- orthorhombic Li5BiO (Cmc2_1, #36), oxygen vacancy (VO), under the most favorable growth conditions for the defect: ML-r2SCAN with HSE06 band edges (remark: further charges may be stable) energy of defect formation with the Fermi level at the gap centre 0.66 eV